Estimates, from a fitted model

Columns: ML-estimated enthalpy of formation ΔH_f [eV/atom]; ML-estimated Debye temperature [K]; ML-estimated melting point T_m [kelvin]
B3.622H0.6C [R-3m]: -0.15 1225 2184
OsSe₃ [No. 136]: -0.32 225 1212
La4P6O21: -3.19 441 1520
PbSb₂ [No. 58]: -0.05 167 701
Nb3C2: -0.67 565 2993
LiMgF3: -3.63 634 1185
FeSb₃F₁₁: -2.35 235 629
OGe₁₂: -0.13 295 849
Co₃Na: 0.13 327 1179
Nd₂Na₂O₁₀Si₃: -3.27 479 1597
PtC (platinum carbide): 0.29 319 1492
Dy₆S₄O₂₁: -2.92 407 1690
BeK₂H₄ [No. 14]: -0.35 373 807
Li₂N₂: -0.33 576 856
AlSi₆: 0.03 545 1099
PtSe₂O₈: -0.62 286 755
PdSr₄O₆: -2.50 398 2002
Bi₃Nd₅: -0.94 181 2001
TbBrO: -3.27 239 1652
Te2SiH4O10: -1.45 421 818
LiBr₀.₈Cl₀.₂: -1.88 276 811
NiO₂ (nickel dioxide): -0.77 472 1279
Cr₀.₅Au₁.₅Pb: -0.04 125 859
BaBe3Fe2Se6: -0.94 253 1399